Zr6Fe2GeTe19 (Pmm2); ML-r2SCAN+rVV10; cohesive energy per atom 4.15 eV/atom
GdCs<sub>3</sub>O<sub>3</sub> (P2<sub>1</sub>3); ML-r2SCAN+rVV10; cohesive energy per atom 4.34 eV/atom
Ti5Fe4Ru (P4/m); ML-DFT (r2SCAN); cohesive energy per atom 5.17 eV/atom
In2Te3Se2 (P-1); ML-DFT (r2SCAN); cohesive energy per atom 2.77 eV/atom
Ni<sub>2</sub>MgSi<sub>2</sub> (P4/mbm); ML-DFT (r2SCAN); cohesive energy per atom 4.45 eV/atom
GaRh<sub>2</sub> (P6<sub>3</sub>/mmc); ML-DFT (r2SCAN); cohesive energy per atom 5.02 eV/atom
BeRa<sub>2</sub>Sb<sub>2</sub> (P-1); ML-r2SCAN+rVV10; cohesive energy per atom 3.41 eV/atom
Ga<sub>4</sub>Pt<sub>3</sub>MnLa<sub>2</sub> (P-4m2); ML-DFT (r2SCAN); cohesive energy per atom 4.91 eV/atom
SrCs<sub>8</sub>Ge<sub>7</sub>I<sub>16</sub>Br<sub>8</sub> (Fdd2); ML-r2SCAN+rVV10; cohesive energy per atom 2.94 eV/atom
BaMgZnGa2 (I-4m2); ML-DFT (r2SCAN); cohesive energy per atom 2.58 eV/atom
C<sub>8</sub>H<sub>12</sub>Cl<sub>2</sub>CuN<sub>6</sub> (P2<sub>1</sub>/c); ML-r2SCAN+rVV10; cohesive energy per atom 4.47 eV/atom
Sn<sub>2</sub>CaTe (P4/mmm); ML-r2SCAN+rVV10; cohesive energy per atom 3.61 eV/atom
BiLiKCsO<sub>3</sub> (P2<sub>1</sub>/m); ML-DFT (r2SCAN); cohesive energy per atom 3.56 eV/atom
Au<sub>2</sub>Pd<sub>9</sub>Nb (P4/mmm); ML-DFT (r2SCAN); cohesive energy per atom 4.40 eV/atom
CuPd<sub>6</sub>Rh (P4/mmm); ML-DFT (r2SCAN); cohesive energy per atom 4.26 eV/atom
Mg3(TeO4)2(SeO4) (Pnma); ML-DFT (r2SCAN); cohesive energy per atom 4.16 eV/atom